A fitted model's guesses for materials that may not exist (not first-principles results)

According to ML-r2SCAN with HSE06's shift, glassy SiLiOxNy (Si:Li = 85:15, O:N = 42:58) (remark: a learned potential made the glass; this method failed a lab check) has a predicted optical band gap Eg from the Tauc plot of 5.09 eV.
At the ML-r2SCAN+rVV10 with HSE06 band edges level, rock-salt MgO(100) with a NiAs-type RhTe(10-11) overlayer (remark: this method failed a lab check) shows an n-type SBH of 4.36 eV.
At the ML-r²SCAN level, the (01-15) surface of NpHf3N4 [R-3m] shows a surface energy per unit area of 1.94 J m-2.
According to ML-r2SCAN+rVV10, monoclinic MoO2(010) on an orthorhombic TiSi(110) substrate, fit 3 (remark: this method failed a lab check) has an ideal work of separation of 2.19 J m-2.
At the ML-r2SCAN+rVV10 with HSE06 band edges level, As on S's site in CdGaAsS [R3m] (in the growth that favours it most) (remark: further charges may be stable) shows an E_form (EF at midgap) of 0.40 eV.
At the ML-r²SCAN level, AlTl2Cd2GaF12 [P-1] shows an average electron effective mass of 0.94 mₑ.
According to ML-r2SCAN+rVV10, monoclinic As2Te3(001) on a perovskite GdScO3(100) substrate (remark: this method failed a lab check) has an ideal work of separation of 0.52 J m-2.
According to ML-HSE06 + SOC, Ga0.5625In0.4375As/GaSb0.875As0.125, (110) orientation, at the in-plane lattice constant of GaSb (remark: this method failed a lab check) has a valence band step from GaAs0.125Sb0.875 to In0.4375Ga0.5625As of -0.40 eV.